# Approximate values from a learned model for real and hypothetical materials (not simulated directly)

tetragonal Sr3CaSe4 in P4/mmm, no. 123 was studied in ML-r2SCAN+rVV10, where its electron effective mass along [001] equals 0.50 m_e.
SrMg2AsN in Cmcm was studied in ML-r2SCAN shifted to the HSE06 gap, where its index of refraction at 589 nm equals 3.04.